Approximate values from a learned model for real and hypothetical materials (not simulated directly)

ML-r²SCAN+rVV10 run on Na(110) on BaO(110) (rock salt structure) (remark: this method failed a lab check) finished: work of separation = 0.7 J/m²
ML-r2SCAN run on LaV (Pnma) finished: plasma frequency = 1.9 eV
ML-r²SCAN+rVV10 with HSE06 band edges run on orthorhombic Fe₃C (010)/tetragonal K₂HgO₂ (001) stack (remark: this method failed a lab check) finished: electron barrier = 1.2 eV
ML-r2SCAN run on ordered NaZnSb₀.₈₇₅As₀.₁₂₅ (Immm) finished: mean lattice thermal conductivity with one isotope of each element at 300 K by the Boltzmann equation in r2SCAN = 1.0 W/(m K)
ML-r²SCAN with HSE06's shift run on amorphous Al55Zr45 oxynitride with 35% N (remark: a learned potential made the glass; this method failed a lab check) finished: predicted Tauc gap = 3.7 eV
ML-HSE06 run on Ca₆BiAl(BO₃)₆ (R-3) finished: electronic permittivity = 3.1
ML-HSE06 run on LiCuCO₃ (P2₁/c), H interstitial defect (Hᵢ) (remark: further charges may be stable) finished: transition level above valence band (+1/0) = 0.5 eV
ML-r²SCAN+rVV10 run on a-Al₁₈.₇Sn₁₃.₇Ba₄.₂In₁.₅O₆₁.₉ (remark: a learned potential made the glass) finished: formation energy = -2.6 eV/atom
ML-r²SCAN+rVV10 with HSE06 band edges run on TaC (100)/SnS₂ monolayer junction (remark: this method failed a lab check) finished: electron barrier = 0.1 eV
ML-r2SCAN run on zinc titanium nitride (Cmc2₁), (100) slab finished: ionization energy = 4.9 eV
ML-r²SCAN+rVV10 run on LaNb3W3MoS14 (P-6) finished: formation energy = -1.3 eV/atom
ML-r²SCAN+rVV10 with HSE06 band edges run on CoSi₂ (110)/ZrS₂ monolayer junction (remark: this method failed a lab check) finished: electron barrier = 0.4 eV
ML-r²SCAN+U run on SrNiNb2O7 (P21/c), Ni and Sr on each other's sites, charge: 0 finished: energy to exchange two nearby atoms = 2.5 eV
ML-r²SCAN+rVV10 with HSE06 band edges run on Ga₄SnSe₇ (Pc), Ga-on-Sn antisite (GaSn) (remark: further charges may be stable) finished: transition level above valence band (+1/0) = 1.1 eV
ML-r2SCAN run on Ru3Si on amorphous ZrO2 with 4.5 O/nm² between them (remark: a learned potential made the glass) finished: unrelaxed work of separation = 2.6 J/m²
ML-r²SCAN+rVV10 run on HgZn3Se4 (Pmn21) finished: hole mass = 0.7 m_e
ML-r²SCAN+U run on Ti₈Nb₃AsO₂₆ (P2/m) finished: shear modulus = 84 GPa
ML-PBEsol run on LaGdAl₄ (F-43m), (100) slab finished: surface energy = 1.3 J/m2
ML-r²SCAN+rVV10 with HSE06 band edges run on ordered Ba₀.₅Ca₀.₅Te (Pnma), Te interstitial (Teᵢ), in the growth that favours it most (remark: further charges may be stable) finished: formation energy with Fermi level in mid gap = 1.3 eV
ML-r²SCAN+U and HSE06 run on Cl₂Ti₆O₁₃ (C2/m) finished: electronic permittivity = 4.5
ML-r2SCAN run on (In,Mo)Ox-inserted amorphous SiO₂/HfO₂ (inserted cations: 75% In, 25% Mo) (remark: a learned potential made the glass; this method failed a lab check; the HfO2 is largely crystalline) finished: threshold shift = -0.16 V
an ML model of the study of adsorption in HSE06 (starting from r²SCAN's structures) run on La₃In₈Rh₁₉ (P6₃/mmc), (10-12) slab finished: adsorption energy of CO by HSE06 = -2.5 eV
an ML model of a dielectric-dependent hybrid + SOC run on β-(AlₓGa₁₋ₓ)₂O₃ (x = 0.25)/β-(AlₓGa₁₋ₓ)₂O₃ (x = 0.625) heterojunction, strained to β-AlGaO₃ (−201) (remark: this method failed a lab check) finished: hole barrier from the first layer into the second = 0.3 eV
ML-r2SCAN run on RhPd (Pmma), (011) slab finished: work function = 4.9 eV